Rough figures, taken from calculations and perturbed at random

approximate DFT-HSE06 run on rhombohedral perovskite LAO, complex formed by a silicon substitutional on aluminum and a nitrogen substitutional on oxygen finished: binding energy E_b (E_F at the CBM, > 0 is attractive) = 0.47 eV
approximate DFT-HSE06 run on IGZO (InGaZnO4) (P2/m), complex formed by a lithium substitutional on zinc and a hafnium substitutional on indium, alloy with ordered site occupancy finished: (+1/+2) CTL above the VBM = 0.33 eV